Machine-learning estimates, not calculations

According to estimated r2SCAN, the -1 state of vacancy-assisted B on Ca sites (with V_Ca) in fluorite CaF2 has an activation energy for migration of 1.46 eV.
According to ML-estimated r2SCAN, Fe atom at an interstitial site in charge state +1 in SiC (3C) has a migration enthalpy of 2.24 eV.
At the ML-r2SCAN level, substitutional Li on the Ti sublattice diffusing with a Ti vacancy in TiC [Fm-3m] (rock-salt) shows a migration barrier of 4.43 eV.
According to estimated r2SCAN, Fe(Hf) diffusing via V(Hf) in charge state 0 in HfO2 [Pca21] (polar orthorhombic) has a migration barrier of 2.87 eV.
At the ML-estimated r2SCAN level, Cl on the O site paired with a O vacancy with charge +1 in rock-salt MgO shows a migration energy of 4.62 eV.
At the ML-predicted r2SCAN level, F(O) diffusing via V(O) in charge state +3 in bixbyite Sc2O3 shows a rate-limiting migration barrier of 1.05 eV.
At the ML-estimated r2SCAN level, interstitial Au atoms carrying total charge -1 in zinc-blende BAs shows a diffusion barrier of 1.27 eV.
At the ML-predicted HSE06 level, the +1 state of O-site Cl with an adjacent O vacancy in rutile TiO2 shows a rate-limiting migration barrier of 2.6 eV.
According to ML-predicted r2SCAN, Cl_Ge + V_Ge complex in charge state 0 in Ge [Fd-3m] (diamond-cubic) has a migration barrier of 1.63 eV.
According to surrogate r2SCAN, the interstitial S atom, q = +4 in rutile SnO2 has an energy barrier for diffusion (excluding formation) of 1.59 eV.
According to estimated HSE06, gold migration by the interstitial mechanism in ZrO2 [P42/nmc] (tetragonal, charge +3) has a migration energy of 2.07 eV.
At the ML-r2SCAN level, Mo in interstitial configuration in charge state +1 in InP [F-43m] (zinc-blende) shows a hopping barrier for long-range diffusion of 1 eV.